To the reader: each result here is what a machine-learned model estimates the named functional would give, not a calculation or measurement. Some random noise has been added.

Going by ML-estimated r2SCAN, the segregation energy (negative when the best interface site is more stable than a site inside the semiconductor) for the Zr interstitial placed at the W (bcc)-on-Ge(111) interface (remark: an idealized interface) should be about -3.16 eV.
In this work, the minimum segregation energy (interface minus semiconductor interior, at the most favourable site) for a single Na interstitial at the boundary between Ge(110) and a film of In (remark: an idealized interface) at the ML-estimated r2SCAN level is -1.6 eV.
Next is the C-on-Si substitution located at the Si(111)/ZrPt3 boundary (remark: an idealized interface), where ML-estimated r2SCAN puts the interfacial segregation energy at about -0.57 eV.
Result for an extra S atom between lattice sites at the boundary between Si(001) and a film of amorphous Al2Mg2O5 (remark: an idealized interface; a learned potential made the glass), ML-estimated r2SCAN level, dopant segregation energy (positive if the dopant prefers the semiconductor interior to every interface site): -1.7 eV.
Going by ML-estimated r2SCAN, the segregation energy (best interface site versus semiconductor bulk, negative values favour pile-up) for the ZrIr3/Si(111) heterointerface hosting the Li interstitial (remark: an idealized interface) should be -0.82 eV.
The bulk-to-interface segregation energy obtained with ML-estimated r2SCAN for a substitutional Zn atom at the interface of Si(001) with an overlayer of Y2Au (remark: an idealized interface) is about -1.5 eV.
The segregation energy (dopant energy at the best interface site minus that inside the semiconductor) that ML-estimated r2SCAN assigns to Zn substituting for Si at the interface of Sb on SiGe(110) (remark: an idealized interface) is -0.82 eV.
Note that the ML-estimated r2SCAN best-site segregation energy (interface minus semiconductor interior) for an extra O atom between lattice sites at the plane of contact between TaPt2 and Si(001) (remark: an idealized interface) is -1.07 eV.
For the segregation energy (minimum dopant energy over interface sites minus its energy within the semiconductor) of the W_i defect at the interface between ZrNi3 and Si(001) (remark: an idealized interface), ML-estimated r2SCAN yields -1.93 eV.
For a system consisting of the Ca/Si(001) heterointerface hosting Sn at a site normally held by Si (remark: an idealized interface), the ML-estimated r2SCAN bulk-to-interface transfer energy (dopant energy at the best interface site minus that in the semiconductor) is about -1.4 eV.
Within the ML-estimated r2SCAN approximation, the interfacial segregation energy for P at a site normally held by Si at an interface site in the Sn/Si(001) stack (remark: an idealized interface) takes the value -1.0 eV.
With ML-estimated r2SCAN, the segregation energy (dopant energy at the best interface site minus that inside the semiconductor) for an interface between CaGe and Si(110) containing one Mg atom in place of a host Si atom (remark: an idealized interface) is about -2.35 eV.
Q: What is the ML-estimated r2SCAN segregation energy (final minus initial energy as the dopant leaves the semiconductor interior for the best interface site) for the Ta interstitial placed at the Rh-on-Si(001) interface (remark: an idealized interface)? A: -2.9 eV.
For the Mn interstitial at the boundary between Ge(111) and a film of Gd3Si5 (remark: an idealized interface), ML-estimated r2SCAN gives the dopant segregation energy as -3.3 eV.
Q: What is the ML-estimated r2SCAN dopant segregation energy for interstitial Ti at the Ga/Si(111) interface (remark: an idealized interface)? A: about -2.3 eV.
According to ML-estimated r2SCAN, the dopant segregation energy for C at an interstitial site at the buried interface of RhGe-covered Si(001) (remark: an idealized interface) equals -1.63 eV.
The predicted interface segregation energy (referenced to the dopant inside the semiconductor, negative if the best interface site attracts it) for the Sc interstitial at the buried interface of V3Ge-covered SiGe(110) (remark: an idealized interface), using ML-estimated r2SCAN, is -2.2 eV.
Our ML-estimated r2SCAN estimate of the minimum segregation energy (interface minus semiconductor interior, at the most favourable site) for interstitial Li at an interface site in the Ga/SiGe(001) stack (remark: an idealized interface) is -0.5 eV.
